Machine-learning estimates, not calculations

## C2/m Pt3Si(10-1) on I-4 Zr3Te(100)
estimated r2SCAN+rVV10 results
ideal work of separation: 4.05 J/m²

## aluminum(111) coating on lanthanum oxyorthosilicate (100) (X1 oxyorthosilicate structure)
estimated r2SCAN+rVV10 results
remark: this method failed a lab check: a work of adhesion's change between two substrates
ideal work of separation: 1.03 J/m²